# Predictions of a model fitted to DFT for materials that may not exist (not calculations)

With ML-r2SCAN meta-GGA, we obtain for RuCuZn3 (Cmcm) a shear modulus of 57 GPa.

Calculations on Ti₄AgSe₈ (F4̄3m) with ML-r2SCAN+rVV10 yield a shear modulus of 20 GPa.

Calculations on BiIn₂Ba (Cmcm) with ML-r2SCAN+rVV10 yield a shear modulus of 15 GPa.

With ML-r2SCAN meta-GGA, we obtain for La3SiNi5B4 (F222) a shear modulus of 52 GPa.

With ML-r2SCAN meta-GGA, we obtain for Sc2MoMn (P4mm) a shear modulus of 44 GPa.

With ML-r2SCAN meta-GGA, we obtain for Mg₂Pt₂Mn₃ (C2/m) a shear modulus of 50 GPa.

Calculations on Ag₇Ti₈Lu₂As₅ (P4₂/mnm) with ML-r2SCAN meta-GGA yield a shear modulus of 51 GPa.

Calculations on Tl₃Cd₂H₆C₈I₈ (P2₁2₁2) with ML-r2SCAN+rVV10 yield a shear modulus of 10 GPa.

With ML-r2SCAN meta-GGA, we obtain for Y2TaO2 (P-3m1) a shear modulus of 70 GPa.

With ML-r2SCAN+U, we obtain for NaCu₄O₉As₂Cl (P2₁/c) a shear modulus of 36 GPa.

Calculations on Ga₈Zn₂Cu (C2/m) with ML-r2SCAN meta-GGA yield a shear modulus of 16 GPa.

With ML-r2SCAN+rVV10, we obtain for ZnLiRhSiTe₄ (I4̄) a shear modulus of 19 GPa.